Machine-learning estimates, not calculations

ML-predicted r2SCAN+rVV10 run on cubic HfN(100)/tetragonal InGaSb2(001) [zincblende (100)] junction (remark: this method failed a lab check: work of separation) finished: work of separation = 1.53 J/m^2
ML-predicted r2SCAN+rVV10 run on Pbca PdSe2(001) on F-43m ZnTe(110) finished: work of separation = 0.25 J/m^2
ML-predicted r2SCAN+rVV10 run on α-Co2Si(100)/tetragonal SrGa4(103) junction finished: work of separation = 3.16 J/m^2
ML-predicted r2SCAN+rVV10 run on rhombohedral Bi(01-15)/orthorhombic YCuS2(001) junction (remark: this method failed a lab check: work of separation) finished: work of separation = 0.37 J/m^2